Surrogate-model predictions

## Ce(001) bonded to ZnWO4(010)
ML-r2SCAN+rVV10 results
remark: this method failed a lab check: a work of adhesion's change between two substrates
reversible work per unit area to separate the interface into two free surfaces: 2.4 J m⁻²

## Al3Sc(111) bonded to KBr(110)
ML-r2SCAN+rVV10 results
remark: this method failed a lab check: a work of adhesion's change between two substrates
reversible work per unit area to separate the interface into two free surfaces: 0.4 J m⁻²

## tetragonal Hf2Si(101) on a hexagonal Zn(10-10) substrate
ML-r2SCAN+rVV10 results
work per unit area to separate the interface into two free surfaces: 2.8 J m⁻²

## Fm-3m Rh(111) on P42/mnm SnO2(101)
ML-r2SCAN+rVV10 results
remark: this method failed a lab check: work of separation
work per unit area to separate the interface into two free surfaces: 2.1 J m⁻²

## cubic RuAl(100) on an orthorhombic Ag2SO4(001) substrate
ML-r2SCAN+rVV10 results
remark: this method failed a lab check: work of separation
work per unit area to separate the interface into two free surfaces: 2.2 J m⁻²

## cubic LaTe(100) on a cubic LaCd(100) substrate
ML-r2SCAN+rVV10 results
work per unit area to separate the interface into two free surfaces: 1.2 J m⁻²

## Fm-3m TiC(100) on P63/mmc C(0001)
ML-r2SCAN+rVV10 results
work per unit area to separate the interface into two free surfaces: 0.4 J m⁻²

## R3m NiS(11-20) on P63/mmc Ti2AlN(0001)
ML-r2SCAN+rVV10 results
work per unit area to separate the interface into two free surfaces: 4.2 J m⁻²